Rough figures, taken from calculations and perturbed at random

## α-Al₂O₃, N-vacancy pair (N_O–V_Al)
approximate HSE06 hybrid DFT results
remark: N_O–v_Al(+2) can rearrange into a lower defect; N_O–v_Al can rearrange into a lower defect; v_Al can rearrange into a lower defect
binding energy (positive if they attract) (N_O(+2) + v_Al(0) → N_O–v_Al(+2)): 5.58 eV

## CuAu-I ordered InGaAs2 in P-4m2, Be on Ga's site next to Sn on In's site, an ordered alloy
approximate HSE06 hybrid DFT results
remark: Be_Ga–Sn_In(0) can rearrange into a lower defect
binding energy (positive if they attract) (between neutral defects): 0.79 eV

## beta-Ga₂O₃ in C2/m, monoclinic, Ca-Hf pair (Ca_Ga–Hf_Ga)
approximate HSE06 hybrid DFT results
binding energy (positive if they attract) (Ca_Ga(0) + Hf_Ga(+1) → Ca_Ga–Hf_Ga(+1)): -0.05 eV

## 4H-SiC, P-Si pair (P_C–Si_C)
approximate HSE06 hybrid DFT results
binding energy (positive if they attract) (P_C(+1) + Si_C(+1) → P_C–Si_C(+2)): -0.02 eV

## HfO2 in Pca21, La on Hf's site next to Sc on Hf's site
approximate HSE06 hybrid DFT results
remark: the host may rearrange around La_Hf–Sc_Hf(+2); the host may rearrange around La_Hf(+1); the host may rearrange around Sc_Hf(+1)
binding energy (positive if they attract) (La_Hf(+1) + Sc_Hf(+1) → La_Hf–Sc_Hf(+2)): 1.35 eV

## diamond cubic Si in Fd-3m, Se on Si's site next to interstitial Cl
approximate HSE06 hybrid DFT results
binding energy (positive if they attract) (Fermi level at the conduction band's bottom): 1.72 eV

## cubic In₂O₃, Zn-F pair (Zn_In–Fᵢ)
approximate HSE06 hybrid DFT results
remark: Zn_In–F_i(+1) can rearrange into a lower defect; Zn_In–F_i can rearrange into a lower defect; the host may rearrange around Zn_In(+1); F_i(+1) can rearrange into a lower defect; F_i can rearrange into a lower defect
binding energy (positive if they attract) (Fermi level at the host's own trapped hole's level): 0.65 eV

## C in Fd-3m, cubic, Mg-Mg pair (Mg_C–Mg_C)
approximate HSE06 hybrid DFT results
remark: Mg_C–Mg_C(+2) is lower with its parts further apart; Mg_C–Mg_C(+2) may not be converged; a lower state of Mg_C–Mg_C(+2) may be missing
binding energy (positive if they attract) (Mg_C(+1) + Mg_C(+1) → Mg_C–Mg_C(+2)): 2.93 eV

## hexagonal La₂O₃ in P-3m1, trigonal, Sr-Zr pair (Sr_La–Zr_La)
approximate HSE06 hybrid DFT results
binding energy (positive if they attract) (Sr_La(-1) + Zr_La(+1) → Sr_La–Zr_La(0)): -0.04 eV

## alpha-CaF₂, Na-vacancy pair (Na_Ca–V_Ca)
approximate HSE06 hybrid DFT results
remark: the host may rearrange around Na_Ca–v_Ca(0); the host may rearrange around v_Ca(0)
binding energy (positive if they attract) (between neutral defects): 0.96 eV

## zinc-blende InP in F-43m, C on P's site next to P on In's site
approximate HSE06 hybrid DFT results
binding energy (positive if they attract) (between neutral defects): 1.95 eV

## quartz (SiO₂) in P3₂21, trigonal, Al-C pair (Al_Si–C_O)
approximate HSE06 hybrid DFT results
remark: Al_Si–C_O(+3) may not be converged
binding energy (positive if they attract) (Al_Si(+1) + C_O(+2) → Al_Si–C_O(+3)): 5.52 eV

## InGaZnO4 in P2/m, Si on Ga's site next to Sn on Ga's site, an ordered alloy
approximate HSE06 hybrid DFT results
binding energy (positive if they attract) (between neutral defects): -0.31 eV

## monoclinic ZrO₂ in P2₁/c, monoclinic, Cl-vacancy pair (Cl_O–V_Zr)
approximate HSE06 hybrid DFT results
remark: Cl_O–v_Zr(+1) can rearrange into a lower defect; the host may rearrange around Cl_O–v_Zr(+1); Cl_O–v_Zr can rearrange into a lower defect; the host may rearrange around v_Zr(0); v_Zr can rearrange into a lower defect
binding energy (positive if they attract) (Cl_O(+1) + v_Zr(0) → Cl_O–v_Zr(+1)): 1.94 eV

## HfZrO4 in Pc, C on O's site next to Sr on Hf's site, an ordered alloy
approximate HSE06 hybrid DFT results
binding energy (positive if they attract) (C_O(-1) + Sr_Hf(-2) → C_O–Sr_Hf(-3)): 0.25 eV

## hexagonal GaN, Mn-H pair (Mn_Ga–Hᵢ)
approximate HSE06 hybrid DFT results
binding energy (positive if they attract) (Fermi level at the valence band's top): -0.5 eV